Estimates for ideal, clean interfaces

compound & theory & remark & work of separation [J m-2] \\
\hline
tetragonal TaRu(111) on top of orthorhombic Pt$_{3}$Ge$_{2}$(100) & surrogate r2SCAN+rVV10 & - & 4.36 \\
I-42d CaGeN2(001) on P-4m2 Si3Ge(110) [diamond structure (100)] & surrogate r2SCAN+rVV10 & - & 2.6 \\
tetragonal Si$_{3}$Ge(112) [diamond structure (110)] on top of cubic PbTiO$_{3}$(110) & surrogate r2SCAN+rVV10 & - & 2.16 \\
cubic Ge(111) on top of rhombohedral Ba$_{2}$PCl(0001) & surrogate r2SCAN+rVV10 & - & 0.68 \\
CuPd(110) deposited on MoSi$_{2}$(001) & surrogate r2SCAN+rVV10 & this method has passed no lab check, and failed one on pairs that react & 4.01 \\
tetragonal Hf$_{2}$Si(001) on top of cubic NaBr(100) & surrogate r2SCAN+rVV10 & this method failed a lab check: work of separation & 0.56 \\
orthorhombic Ta$_{5}$B$_{6}$(010) on top of cubic PbTe(110) & surrogate r2SCAN+rVV10 & this method failed a lab check: work of separation & 1.35 \\
P63/mmc Zn(10-10) on P6/mmm SrPd5(0001) & surrogate r2SCAN+rVV10 & - & 3.46 \\
cubic CaSe(100) on top of cubic SrO(100) & surrogate r2SCAN+rVV10 & - & 0.5 \\
β-Co(110) on top of tetragonal V$_{8}$N(110) & surrogate r2SCAN+rVV10 & - & 5.06 \\
Cd(0001) deposited on MoSi$_{2}$(101) & surrogate r2SCAN+rVV10 & this method has passed no lab check, and failed one on pairs that react & 1.5 \\
P-6m2 ZrTe(10-11) on Pmc21 AlGaN2(100) [wurtzite (11-20)] & surrogate r2SCAN+rVV10 & this method failed a lab check: work of separation & 1.9 \\
orthorhombic Cu$_{3}$Sn(100) on top of tetragonal MgF$_{2}$(110) & surrogate r2SCAN+rVV10 & this method failed a lab check: work of separation & 0.39 \\
P63/mmc Re(0001) on P42/mnm MgF2(100) & surrogate r2SCAN+rVV10 & this method failed a lab check: work of separation & 0.46 \\
tetragonal MnIr(101) on top of ζ-Fe2N-type W$_{2}$C(010) & surrogate r2SCAN+rVV10 & - & 4.51 \\
NaCl-type HoAs(100) on top of chalcopyrite CuInTe$_{2}$(001) & surrogate r2SCAN+rVV10 & this method failed a lab check: work of separation & 0.65 \\